Surrogate-model predictions

AgMg(110)/diamond-type C(110)
functional: ML-r2SCAN+rVV10
remark: this method failed its lab check
interfacial work of separation: 2.28 J/m2

NiSb(10-10)/BeSe(100)
functional: ML-r2SCAN+rVV10
remark: this method failed a lab check: work of separation
interfacial work of separation: 0.66 J/m2

PdTe2(0001)/ZrSi2(021)
functional: ML-r2SCAN+rVV10
interfacial work of separation: 1.11 J/m2

TiTc(100)/BiOBr(001)
functional: ML-r2SCAN+rVV10
remark: this method failed a lab check: work of separation
interfacial work of separation: 0.69 J/m2

Os(0001)/YPtSb(100)
functional: ML-r2SCAN+rVV10
remark: this method failed a lab check: work of separation
interfacial work of separation: 2.6 J/m2

Ca2Si(100)/rhombohedral Ga2O3(10-11)
functional: ML-r2SCAN+rVV10
interfacial work of separation: 2.42 J/m2

Ta4AlC3(0001)/ZnAl2Se4(001)
functional: ML-r2SCAN+rVV10
remark: this method failed a lab check: work of separation
interfacial work of separation: 2.08 J/m2

W2C(111)/Lu(0001)
functional: ML-r2SCAN+rVV10
interfacial work of separation: 4.09 J/m2

TaS3(10-2)/NbAs(001)
functional: ML-r2SCAN+rVV10
interfacial work of separation: 2.53 J/m2

HfSiS(001)/Lu(10-10)
functional: ML-r2SCAN+rVV10
interfacial work of separation: 2.01 J/m2

ScRh3(111)/Ta(111)
functional: ML-r2SCAN+rVV10
interfacial work of separation: 4.93 J/m2

Zr2Se(010)/Pd7Se4(110)
functional: ML-r2SCAN+rVV10
interfacial work of separation: 3.18 J/m2

Ti2AlN(0001)/NbPd3(112)
functional: ML-r2SCAN+rVV10
interfacial work of separation: 4.63 J/m2

WN(10-10)/PbS(100)
functional: ML-r2SCAN+rVV10
remark: this method failed a lab check: work of separation
interfacial work of separation: 0.76 J/m2

NdCd(110)/LuIr2(111)
functional: ML-r2SCAN+rVV10
interfacial work of separation: 3.33 J/m2

Fd-3m NdPt2(110) on Pna21 ZnSiN2(010)
functional: ML-r2SCAN+rVV10
remark: this method failed a lab check: work of separation
interfacial work of separation: 2.28 J/m2

Pt(111)/B-terminated HfB2(0001)
functional: ML-r2SCAN+rVV10
remark: this method has passed no lab check, and failed one on pairs that react
interfacial work of separation: 4.52 J/m2

SiGe(110)/Bi2Al4O9(100)
functional: ML-r2SCAN+rVV10
interfacial work of separation: 1.45 J/m2

AgLaOS(001)/BaCu2O2(001)
functional: ML-r2SCAN+rVV10
interfacial work of separation: 1.84 J/m2

Pt3Si(110)/TaSi2(10-10)
functional: ML-r2SCAN+rVV10
interfacial work of separation: 3.82 J/m2

Tl(0001) on Ga2O3(010) (β-gallia structure)
functional: ML-r2SCAN+rVV10
remark: this method failed a lab check: a work of adhesion's change between two substrates
interfacial work of separation: 0.92 J/m2

Pt(111)/AgCl(100)
functional: ML-r2SCAN+rVV10
remark: this method failed a lab check: work of separation
interfacial work of separation: 1.34 J/m2

SmSF(001)/CaO(100)
functional: ML-r2SCAN+rVV10
interfacial work of separation: 0.54 J/m2

Na2O(110)/Cu2HgGeS4(110)
functional: ML-r2SCAN+rVV10
interfacial work of separation: 1.12 J/m2